Estimates, from a fitted model

For each compound: ML-estimated electron work function [electronvolts]; ML-estimated coefficient of thermal conductivity [W/(m K)]; ML-estimated fusion temperature [K]; ML-estimated formation enthalpy [eV atom⁻¹]
AuIn 4.4 63 763 -0.25
In₂SiCl₂ 4.5 1.38 623 -0.76
GeC1.017B0.0188V0.0002 5.1 220 1950 0.16
Ti₀.₈Ta₀.₂C₀.₉₆ 4.1 38.2 3366 -0.96
Sm₂HfFe₂Sn₁₂ 4.2 8.0 1100 -0.35
Co₀.₄Ni₀.₆ 4.8 141 1657 -0.03
Tl₂AgMoF₆ (Fm-3m) 4.6 0.73 830 -2.04
Zn₁.₈Sn₀.₂N₂ 4.8 8.4 1468 -0.08
BiSe₂TeAs (R-3m) 5.2 0.75 811 -0.19
Hg₀.₆Co₀.₄S 5.2 1.14 1068 -0.37
ZrS₁.₅₅Se₀.₄₅ 5.3 6.1 1565 -1.71
Mg₀.₉Sb₀.₁ 3.7 36.8 903 -0.15
Cu₂Ni₁₂Te₉S₄ 4.9 10.8 1135 -0.31
Re₃Si 4.8 13.7 2413 -0.16
Ce0.87Sr0.13B6 2.5 30.0 2813 -0.53
RbIr₂ 2.3 12.7 1330 0.19
Ga₂MoSO₄ 4.9 5.3 1500 -1.87
SmO₆ 5.4 1.46 699 -1.15
HgCr₁.₈Rh₀.₂O₄ (Fd-3m) 5.1 4.09 1790 -1.79
Sr₀.₅₃La₀.₄₇B₆ 2.6 38.7 2716 -0.46
K₇AsS₆ 3.5 0.97 921 -1.20
AlPdO4 7.2 19.2 1525 -1.65
Ce₁₀Ni₃Ge₆ 2.7 1.30 1411 -0.79
NbC₀.₈₅₅₄O₀.₀₅₄₆ 3.8 25.9 3065 -0.75